Surrogate-model predictions

ML-r2SCAN+rVV10 gives fcc Au(100) deposited on tetragonal V5Si3(101) a work of separation (WoS) of 3.35 J/m².

ML-r2SCAN+rVV10 gives I4/mcm Ta2B(001) on P-4m2 InGaAs2(100) [zincblende (110)] (remark: this method failed a lab check: work of separation) a work of separation (WoS) of 2.67 J/m².

ML-r2SCAN+rVV10 gives cubic MgPd(100) deposited on orthorhombic Te2SO7(010) (remark: this method failed a lab check: work of separation) a work of separation (WoS) of 0.87 J/m².

ML-r2SCAN+rVV10 gives I4/mmm NbPd3(001) on P4/nmm CaHBr(001) (remark: this method failed a lab check: work of separation) a work of separation (WoS) of 0.79 J/m².

ML-r2SCAN+rVV10 predicts that an Ir(111) coating on VC(110) (remark: this method has passed no lab check, and failed one on pairs that react) has an interfacial cleavage energy of 5.15 J/m².

ML-r2SCAN+rVV10 gives fcc Ac(111) deposited on c-BN(110) (remark: this method failed a lab check: work of separation) a work of separation (WoS) of 1.43 J/m².

ML-r2SCAN+rVV10 predicts that tetragonal Mn2Au(110) deposited on tetragonal Co2B(110) has a work of separation (WoS) of 3.38 J/m².

ML-r2SCAN+rVV10 predicts that tetragonal MoSi2(001) deposited on hexagonal Ru7B3(10-10) has a work of separation (WoS) of 4.59 J/m².

ML-r2SCAN+rVV10 gives Fm-3m Cu(110) on P-31c Ti3O(10-10) a work of separation (WoS) of 3.75 J/m².

ML-r2SCAN+rVV10 gives Pm-3n Mo3Ga(111) on Pm-3n Mo3Ge(111) a work of separation (WoS) of 5.81 J/m².

ML-r2SCAN+rVV10 gives a Pb(001) coating on IrO2(101) (remark: this method has passed no lab check, and failed one on pairs that react) an interfacial cleavage energy of 1.74 J/m².

ML-r2SCAN+rVV10 predicts that Fm-3m Cs2ZrCl6(110) on Fd-3m Gd2Ti2O7(110) has a work of separation (WoS) of 0.54 J/m².

ML-r2SCAN+rVV10 gives hexagonal BaAg5(11-21) deposited on C15 ScNi2(111) a work of separation (WoS) of 2.32 J/m².

ML-r2SCAN+rVV10 predicts that cubic ZrRh3(100) deposited on oP10-CrB4(100) has a work of separation (WoS) of 5.8 J/m².

ML-r2SCAN+rVV10 gives C15 ZrW2(110) deposited on hexagonal Nb2AlC(0001) a work of separation (WoS) of 4.83 J/m².

ML-r2SCAN+rVV10 predicts that cubic ScN(100) deposited on cubic InSb(100) has a work of separation (WoS) of 0.79 J/m².